largely disordered MoSr on amorphous Al2O3 with 7 O/nm² between them
functional: ML-DFT (r2SCAN)
remark: a learned potential made the glass; this method failed a lab check
metal gate effective work function: 3.1 eV